Machine-learning estimates, not calculations

formula  space group  system  theory  migration barrier [eV]
Ge  Fd-3m  Ag migration by the interstitial mechanism, diamond-cubic, charge +2  ML-estimated DFT-r2SCAN  0.37
ZrO2  P42/nmc  Ba migration by the vacancy mechanism, tetragonal, on Zr's site, paired with a vacancy of Zr, charge -6  ML-estimated DFT-r2SCAN  3.2
ordered zinc-blende SiGe  F-43m  Cr_i diffusion, 1- charge state  estimated DFT-r2SCAN  0.71
GaSb  F-43m  S migration by the interstitial mechanism, zinc-blende, charge 0  estimated DFT-r2SCAN  0.87
indium phosphide  -  Pt_i diffusion, 1+ charge state  surrogate DFT-HSE06  0.61
diamond-cubic carbon  Fd-3m  vacancy-mediated bismuth diffusion on the carbon sublattice, neutral charge state  ML-estimated DFT-r2SCAN  10.75
zinc oxide  -  Fe_i diffusion, 3+ charge state  ML-estimated DFT-r2SCAN  0.86
fluorite-type calcium fluoride  Fm-3m  vacancy-mediated arsenic diffusion on the fluorine sublattice, 1+ charge state  ML-predicted DFT-r2SCAN  1.91
HfSiO4  I41/amd  I migration by the interstitial mechanism, zircon-type, charge +3  estimated DFT-r2SCAN  0.91
CdTe  F-43m  Sn migration by the interstitial mechanism, zinc-blende, charge 0  estimated DFT-r2SCAN  0.66
3C-silicon carbide  F-43m  vacancy-mediated calcium diffusion on the silicon sublattice, neutral charge state  ML-estimated DFT-HSE06  5.03
zinc selenide  -  As_i diffusion, 1+ charge state  ML-DFT-r2SCAN  0.57
gallium arsenide  -  O_i diffusion, 2- charge state  estimated DFT-HSE06  1.82
cuprite copper(I) oxide  Pn-3m  Nb_i diffusion, 5+ charge state  ML-predicted DFT-HSE06  1.16
GaP  F-43m  Se migration by the interstitial mechanism, zinc-blende, charge 0  ML-predicted DFT-r2SCAN  1.04
BAs  F-43m  Sb migration by the interstitial mechanism, zinc-blende, charge +1  ML-predicted DFT-HSE06  1.64